Output of a DFT surrogate for possibly hypothetical materials (not simulated directly):

In0.4375Ga0.5625As/Al0.0625Ga0.9375As0.1875Sb0.8125, strained to In0.375Al0.625As (001) was studied in ML-HSE06 + spin-orbit coupling (remark: this method failed a lab check), where its valence band offset Ev(In0.4375Ga0.5625As) − Ev(Al0.0625Ga0.9375As0.1875Sb0.8125) equals -0.72 eV.

Within ML-HSE06 + spin-orbit coupling, In0.4375Al0.5625As0.5P0.5/In0.3125Al0.6875P on InP(001) (remark: this method failed a lab check) is found to have a valence band offset Ev(In0.4375Al0.5625As0.5P0.5) − Ev(In0.3125Al0.6875P) of 0.12 eV.

Within ML-HSE06 + spin-orbit coupling, In0.25Ga0.75N/In0.375Al0.625N on Al0.25Ga0.75N(10−10) (remark: this method failed a lab check) is found to have a valence band offset Ev(In0.25Ga0.75N) − Ev(In0.375Al0.625N) of 0.24 eV.

Within ML-HSE06 + spin-orbit coupling, Al0.625Ga0.375As0.5P0.375Sb0.125/GaP, strained to GaAs (001) (remark: this method failed a lab check) is found to have a valence band offset Ev(Al0.625Ga0.375As0.5P0.375Sb0.125) − Ev(GaP) of 0.02 eV.

Within ML-HSE06 + spin-orbit coupling, In0.5Ga0.5P0.9375Sb0.0625/Ge, strained to GaP0.6875Sb0.3125 (001) (remark: this method failed a lab check) is found to have a valence band offset Ev(In0.5Ga0.5P0.9375Sb0.0625) − Ev(Ge) of -0.75 eV.

AlAs0.6875P0.3125/Al0.375Ga0.625As0.25P0.75, strained to GaAs (001) was studied in ML-HSE06 + spin-orbit coupling (remark: this method failed a lab check), where its valence band offset Ev(AlAs0.6875P0.3125) − Ev(Al0.375Ga0.625As0.25P0.75) equals -0.25 eV.

Within ML-HSE06 + spin-orbit coupling, Zn0.1875Mg0.8125Se0.375Te0.625/InAs0.9375Sb0.0625, strained to InP (001) (remark: this method failed a lab check) is found to have a valence band offset Ev(Zn0.1875Mg0.8125Se0.375Te0.625) − Ev(InAs0.9375Sb0.0625) of -0.83 eV.

Within ML-HSE06 + spin-orbit coupling, InAs0.8125Sb0.1875/In0.1875Al0.8125As0.625Sb0.375, strained to In0.25Al0.75As (001) (remark: this method failed a lab check) is found to have a valence band offset Ev(InAs0.8125Sb0.1875) − Ev(In0.1875Al0.8125As0.625Sb0.375) of 0.37 eV.

InAs/In0.1875Al0.1875Ga0.625As0.125Sb0.875, strained to GaSb (001) was studied in ML-HSE06 + spin-orbit coupling (remark: this method failed a lab check), where its valence band offset Ev(InAs) − Ev(In0.1875Al0.1875Ga0.625As0.125Sb0.875) equals -0.48 eV.

Si0.125Ge0.84375Sn0.03125/Si0.8125Ge0.1875 on Si0.75Ge0.25(001) was studied in ML-HSE06 + spin-orbit coupling (remark: this method failed a lab check), where its valence band offset Ev(Si0.125Ge0.84375Sn0.03125) − Ev(Si0.8125Ge0.1875) equals 0.77 eV.

GaAs/GaAs0.9375P0.0625, strained to Ge (110) was studied in ML-HSE06 + spin-orbit coupling (remark: this method failed a lab check), where its valence band offset Ev(GaAs) − Ev(GaAs0.9375P0.0625) equals 0.02 eV.

Within ML-HSE06 + spin-orbit coupling, AlAs0.125Sb0.875/HgS0.6875Se0.3125 on GaSb(001) (remark: this method failed a lab check) is found to have a valence band offset Ev(AlAs0.125Sb0.875) − Ev(HgS0.6875Se0.3125) of 0.44 eV.